Estimates, from a fitted model

# ML-estimated highest optical phonon frequency [meV]; ML-estimated modulus of rigidity [gigapascals]; ML-estimated melting point [K]; ML-estimated Debye temperature [kelvin]; ML-estimated polycrystalline Young's modulus [GPa]
CuIn2S4 | 43 23.6 1200 252 63
AsBiSe2Te (R-3m) | 25 21.6 811 186 54
Ni0.8Fe0.2Br2 | 34 11.0 843 163 28
Lu0.05Ho0.95MnO3 | 81 73 2126 447 190
AuO | 74 22.4 1020 185 58
Sr4Mg3H14 | 170 34.5 1079 471 80
Bi2Cl9Rb3 | 35 7.8 848 157 20
LiBr0.3Cl0.7 | 28 19.6 833 344 48
PTe3Zn (C2/m) | 52 14.7 841 167 37
ClFeO3 | 120 19.2 586 299 50
Be0.5Zn0.5Se | 63 38.9 1629 342 100
InAlS3 | 60 18.9 1231 265 50
Fe4La2O9 | 94 56 1770 450 150
C2Rb2Rh | 240 14.4 1119 201 38
Ni3O6W | 100 78 1932 478 200
Ga6P7N7 | 94 75 1358 507 180
TaCrMoO7 | 120 41.8 1773 376 110
Ti0.75Zr0.25B2 | 110 251 3366 1100 555
Sr3Y7Ni3HO16 | 130 70 2145 419 180
Cs6CdTe2O8 | 81 11.7 1087 168 31
Er2La4O12Sr3 | 76 57 2327 379 140
SrFCl0.45Br0.55 | 40 25.7 1225 276 63
Fe2.91V0.01Ge1.02Te2 | 36 23.2 1133 212 61
TiFeP | 55 114 1967 541 300